Formula & Theory & Remark & E$_{c}$ − E$_{F}$ at the interface [eV] \\
\hline
P6/mmm BaAg5(11-21) on P21/c Ag2SiS3(001) & ML-r2SCAN+rVV10 with HSE06 band edges & this method failed a lab check & 0.7 \\
Pm-3m RuAl(100) on P63/mmc CaIn2P2(0001) & ML-r2SCAN+rVV10 with HSE06 band edges & this method failed a lab check & 1.0 \\
orthorhombic ScAlO$_{3}$(110) with a fcc Ni(100) overlayer & ML-r2SCAN+rVV10 with HSE06 band edges & this method failed a lab check & 2.8 \\
cubic CdSe(100) with a cubic ScS(100) overlayer & ML-r2SCAN+rVV10 with HSE06 band edges & this method failed a lab check & -0.4 \\
cubic CaSe(100) with a tetragonal TiAl$_{3}$(112) overlayer, coincidence cell 2 & ML-r2SCAN+rVV10 with HSE06 band edges & this method failed a lab check & 0.8 \\
Imm2 Cu2SnTe3(010) on I-42d CdGeAs2(110), fit 2 & ML-r2SCAN+rVV10 with HSE06 band edges & this method failed a lab check & 0.2 \\
trigonal CaCd$_{2}$Sb$_{2}$(10$\bar{1}$1) with a cubic ZrMo$_{2}$(111) overlayer & ML-r2SCAN+rVV10 with HSE06 band edges & this method failed a lab check & 0.3 \\
orthorhombic ZnCl$_{2}$(100) with a cubic NiMnSb(110) overlayer & ML-r2SCAN+rVV10 with HSE06 band edges & this method failed a lab check & 2.1 \\
hexagonal CaIn$_{2}$P$_{2}$(0001) with a hexagonal Nb$_{5}$N$_{6}$(10$\bar{1}$2) overlayer & ML-r2SCAN+rVV10 with HSE06 band edges & this method failed a lab check & 1.0 \\
rhombohedral Al$_{6}$Ge$_{5}$(10$\bar{1}$1) with a fcc Cu(110) overlayer & ML-r2SCAN+rVV10 with HSE06 band edges & this method failed a lab check & 0.5 \\
orthorhombic Y$_{3}$TaO$_{7}$(010) with a hexagonal Zr(0001) overlayer & ML-r2SCAN+rVV10 with HSE06 band edges & this method failed a lab check & 0.9 \\
P63/mmc Co(0001) on P42/mnm SnO2(110), fit 4 & ML-r2SCAN+rVV10 with HSE06 band edges & this method failed a lab check & -0.2 \\
cubic ZrO$_{2}$(111) with a hexagonal ScB$_{2}$(0001) overlayer & ML-r2SCAN+rVV10 with HSE06 band edges & this method failed a lab check & 0.6 \\
cubic SiGe(110) with a cubic TbHg(110) overlayer & ML-r2SCAN+rVV10 with HSE06 band edges & this method failed a lab check; 4f levels left out & 0.7 \\
trigonal Hf$_{2}$N$_{2}$S(01$\bar{1}$1) with a tetragonal Zr$_{3}$Te(110) overlayer & ML-r2SCAN+rVV10 with HSE06 band edges & this method failed a lab check & 0.1 \\
cubic PbF$_{2}$(111) with a tetragonal CuAu(110) overlayer & ML-r2SCAN+rVV10 with HSE06 band edges & this method failed a lab check & 2.1 \\
monoclinic BiVO$_{4}$(11$\bar{1}$) with a rock-salt NbN(100) overlayer, coincidence cell 4 & ML-r2SCAN+rVV10 with HSE06 band edges & this method failed a lab check & 0.2 \\
orthorhombic CaCl$_{2}$(010) with a cubic TiC(100) overlayer & ML-r2SCAN+rVV10 with HSE06 band edges & this method failed a lab check & 3.4 \\
PuBr3-type DyCl$_{3}$(001) with an orthorhombic NiSi(001) overlayer & ML-r2SCAN+rVV10 with HSE06 band edges & this method failed a lab check; 4f levels left out & 0.6 \\
orthorhombic AlInN$_{2}$(110) [wurtzite (10-10)] with a rhombohedral Bi(0001) overlayer & ML-r2SCAN+rVV10 with HSE06 band edges & this method failed a lab check & 0.7 \\
Im-3m V(111) on Pca21 PtGeSe(010) & ML-r2SCAN+rVV10 with HSE06 band edges & this method failed a lab check & 0.2 \\
trigonal CaCd$_{2}$Sb$_{2}$(0001) with a trigonal Zr$_{5}$Te$_{6}$(10$\bar{1}$0) overlayer & ML-r2SCAN+rVV10 with HSE06 band edges & this method failed a lab check & 0.5 \\
orthorhombic PdP$_{2}$O$_{6}$(010) with a hexagonal LaCu$_{2}$(10$\bar{1}$1) overlayer & ML-r2SCAN+rVV10 with HSE06 band edges & this method failed a lab check & 1.9 \\
Im-3m Fe(110) on P-3m1 SrMg2As2(0001), fit 2 & ML-r2SCAN+rVV10 with HSE06 band edges & this method failed a lab check & 0.4 \\
tetragonal XeIF$_{7}$(112) with a cubic BaNbO$_{3}$(111) overlayer, coincidence cell 4 & ML-r2SCAN+rVV10 with HSE06 band edges & this method failed a lab check & 1.1 \\
orthorhombic MoO$_{3}$(100) with a cubic YPd$_{3}$(111) overlayer & ML-r2SCAN+rVV10 with HSE06 band edges & this method failed a lab check & 0.2 \\
rhombohedral Sb$_{2}$Te$_{2}$Se(0001) with a cubic FeNi$_{3}$(100) overlayer & ML-r2SCAN+rVV10 with HSE06 band edges & this method failed a lab check & -0.3 \\
tetragonal LaOCl(001) with a CsCl-type VTc(110) overlayer & ML-r2SCAN+rVV10 with HSE06 band edges & this method failed a lab check & 1.5 \\
trigonal La$_{2}$O$_{2}$S(0001) with a hexagonal Hf$_{3}$Al$_{3}$C$_{5}$(0001) overlayer & ML-r2SCAN+rVV10 with HSE06 band edges & this method failed a lab check & 0.7 \\
P63/mmc Re(0001) on R-3 MgPSe3(0001) & ML-r2SCAN+rVV10 with HSE06 band edges & this method failed a lab check & 1.7 \\
trigonal CaZn$_{2}$As$_{2}$(10$\bar{1}$1) with a tetragonal CuAu(101) overlayer & ML-r2SCAN+rVV10 with HSE06 band edges & this method failed a lab check & 0.9 \\
rhombohedral Ba$_{3}$Nb$_{2}$O$_{8}$(0001) with a rhombohedral PdCoO$_{2}$(01$\bar{1}$2) overlayer & ML-r2SCAN+rVV10 with HSE06 band edges & this method failed a lab check & 4.0 \\